Learned estimates of DFT results for real and hypothetical materials

Calculations on Ta(110)/Ti-ended CaTiO3(010) with ML-r2SCAN+rVV10 with HSE06 band edges yield a Schottky barrier to the conduction band of 0.3 eV.
Calculations on Na(110)/Nb2O5(111) with ML-r2SCAN+rVV10 with HSE06 band edges yield a Schottky barrier to the conduction band of 0.2 eV.